Er3CuMg3Si2(10-10) (space group P-62m, No. 189) | ML-DFT (LDA) | surface energy 1.45 J/m²
non-crystalline Fe–Co–Zr–Ta (60 at.% Fe, 20 at.% Co, 16 at.% Zr and 4 at.% Ta) | ML-DFT-r2SCAN (remark: a learned potential made the glass) | density 8.18 g/cm³
YSi$_{3}$ (space group Cmcm, No. 63), (010)-oriented surface | ML-DFT-r2SCAN | surface energy 1.26 J/m²
Si$_{15}$Ti$_{4}$C$_{16}$As$_{4}$ (space group R$\bar{3}$m, No. 166) | ML-r2SCAN+rVV10 | estimated band gap 0.00 eV
Nb$_{2}$SrO$_{6}$ (space group C2/m, No. 12) | ML-DFT-r2SCAN (remark: without LO-TO splitting) | top optical phonon 837 cm⁻¹
tetragonal copper gallium diselenide (101)/orthorhombic strontium indate (001) heterojunction | ML-r2SCAN+rVV10 with HSE06 band edges | valence offset (film less substrate) 2.33 eV
R-3c TeO3(01-12) on Cmc21 Sr2Nb2O7(010) | ML-r2SCAN+rVV10 with HSE06 band edges | valence offset (film less substrate) -1.84 eV
V7CuH4C4 (space group Pmm2) | ML-DFT-r2SCAN | bulk modulus 229 GPa
MgS$_{0.5625}$Se$_{0.4375}$/zinc telluride heterojunction (substrate: ZnTe(001)) | ML-HSE06 + SOC (remark: this method failed a lab check) | electron barrier from the first layer into the second 0.23 eV
InLiBa$_{6}$Te$_{9}$Se$_{2}$ (space group Pna2$_{1}$, No. 33), $\mathrm{In_{i}}$ migration, ion charge: 1, path: the easiest | ML-r2SCAN on a learned potential's paths | migration barrier 0.48 eV
Ti3AlC2 on InAlAs2(110) | ML-r2SCAN with HSE06 band edges (remark: this method failed a lab check) | electron barrier 0.33 eV
MgO, neutral vacant magnesium site, magnesium-rich environment | ML-DFT-r2SCAN | defect formation energy 9.26 eV